Estimated by a model fitted to DFT

Formula & Method & W_sep [J/m^2] \\
\hline
P41212 TeO2(101) on Fm-3m CsF(100) & ML-predicted r2SCAN+rVV10 & 0.38 \\
indium oxide (100)/Ba2HfS4 (001) interface & ML-predicted r2SCAN+rVV10 & 1.17 \\